Machine-learning estimates, not calculations

the ZrSiO4(100) (zircon type)–Zr(0001) interface was studied in ML-r2SCAN+rVV10 (remark: this method failed a lab check: a work of adhesion's change between two substrates), where its work of interfacial separation per unit area equals 1.86 J m-2.